Values estimated by a neural network for materials that may not exist:

ML-HSE06 hybrid DFT run on ordered Zr0.75Ti0.25O2 (#121), point defect Se_O (remark: further charges may be stable) finished: (+/0) charge transition level above the VBM = 2.05 eV
ML-r2SCAN+rVV10 run on amorphous Pb51Zn28Sn17Ga4 oxide (remark: a learned potential made the glass) finished: mass density (ρ) = 7.41 g/cm³
ML-r2SCAN meta-GGA run on melt-quenched amorphous Si0.55Al0.45O0.887N0.592 (remark: a learned potential made the glass) finished: predicted band gap including tail states = 3.46 eV
ML-r2SCAN+rVV10 run on C22H24Br2NiO8 (P-1) finished: electron effective mass m* = 10.2 m_0
ML-r2SCAN meta-GGA run on Au, dilute limit of Ga doping finished: impurity solution energy relative to its pure element = -0.22 eV
ML-r2SCAN meta-GGA run on C4 N3 Zr8 (#166) finished: bulk modulus B = 221 GPa
ML-r2SCAN, from the Fermi surface run on Ge2 Se3 (#166) finished: average plasma frequency ω_p = 3.70 eV
ML-r2SCAN meta-GGA run on InGaP2(001) contacted by tantalum monoboride finished: interfacial energy γ = 1.49 J/m2
ML-HSE06 hybrid DFT run on ordered Hg0.25Zn0.75Te (#215), point defect Te_Hg (remark: further charges may be stable) finished: (+/0) charge transition level above the VBM = 0.39 eV
ML-r2SCAN with HSE06 band edges run on Ge1 Mg1 O3 (#15), point defect N_O, at the allowed chemical potentials that minimize its formation energy (remark: further charges may be stable) finished: formation energy with the Fermi level at midgap = 2.56 eV
ML-r2SCAN meta-GGA run on Co6 Cr1 Se5 (#71) finished: formation enthalpy = -0.19 eV atom⁻¹
ML-r2SCAN+rVV10 run on orthorhombic calcium titanate (001)/antifluorite potassium telluride (110) interface (remark: this method failed a lab check) finished: W_sep = 0.59 J/m2